Machine-learning estimates for known or invented materials (not simulated directly).

Cs3AcAs2O6 in P-3m1 | ML-r2SCAN | predicted minimum vertical gap between the valence and conduction bands 3.95 eV